Estimated by a model fitted to DFT

Formula, Functional, Remark, W_sep [J/m2]
trigonal Li2CeP2(0001) with a cubic Ar(110) overlayer, ML-predicted r2SCAN+rVV10, -, 0.1
β-Lu2Si2O7(110) with a cubic PbS(111) overlayer, ML-predicted r2SCAN+rVV10, -, 0.4
rock-salt TbAs(100) with a cubic Mo3Si(110) overlayer, ML-predicted r2SCAN+rVV10, -, 2.8
I4/mmm WSi2(110) on I4/mmm Mn3Ga(001), ML-predicted r2SCAN+rVV10, -, 3.8
hexagonal CuScO2(10-10) with a rhombohedral KPrS2(10-14) overlayer, ML-predicted r2SCAN+rVV10, -, 0.6
cubic ZrO2(111) with a tetragonal CoSn2(100) overlayer, ML-predicted r2SCAN+rVV10, this method failed a lab check: work of separation, 0.5
rhombohedral Bi2Se3(0001) with a hexagonal Tc(0001) overlayer, ML-predicted r2SCAN+rVV10, this method failed a lab check: work of separation, 2
rhombohedral RbLuO2(0001) with a fcc Pd(111) overlayer, ML-predicted r2SCAN+rVV10, this method failed a lab check: work of separation, 0.7